Predictions of a model fitted to DFT for real and hypothetical materials:

At the ML-r2SCAN level, Ni2RhPt intermetallic (Pmmm, #47) shows a cohesive energy of 5.16 eV/atom.
At the ML-r2SCAN level, TiLi2Al3 intermetallic (P4/mmm, #123) shows a cohesive energy of 3.31 eV/atom.
According to ML-r2SCAN, BaSiMoC4 (R3, #146) has a cohesive energy of 6.20 eV/atom.
At the ML-r2SCAN level, rubidium manganese germanide (RbMn6Ge2) (R-3m, #166) shows a cohesive energy of 3.15 eV/atom.
At the ML-r2SCAN level, Th2AlNi4Te12 (Imm2) shows a cohesive energy of 3.83 eV/atom.
According to ML-r2SCAN+rVV10, niobium selenide (Nb3Se2) (Pmn21, #31) has a cohesive energy of 5.88 eV/atom.
At the ML-r2SCAN level, PuKBrF4 (C2/m, #12) shows a cohesive energy of 4.58 eV/atom.
According to ML-r2SCAN, thallium cobalt platinum oxide (TlCo2PtO6) (Cmcm, #63) has a cohesive energy of 4.35 eV/atom.
At the ML-r2SCAN+rVV10 level, C12H22Cl2PdN10O6 (P-1) shows a cohesive energy of 4.35 eV/atom.
At the ML-r2SCAN+rVV10 level, Rb2MgGeTe4 (I-42m) shows a cohesive energy of 3.05 eV/atom.
According to ML-r2SCAN, aluminum boride (Al2B) (Cmcm, #63) has a cohesive energy of 4.40 eV/atom.
According to ML-r2SCAN, MoTcAl2 intermetallic (P4/mmm, #123) has a cohesive energy of 5.15 eV/atom.
At the ML-r2SCAN level, La2GaBiCaO7 (Cmm2, #35) shows a cohesive energy of 5.71 eV/atom.
At the ML-r2SCAN level, barium scandium iridium oxide (Ba2ScIrO3) (Cmcm, #63) shows a cohesive energy of 5.95 eV/atom.
According to ML-r2SCAN, CaPtIn5 intermetallic (P4/mmm, #123) has a cohesive energy of 3.28 eV/atom.
According to ML-r2SCAN, Ba12Cl5F19 (P-62m, #189) has a cohesive energy of 5.27 eV/atom.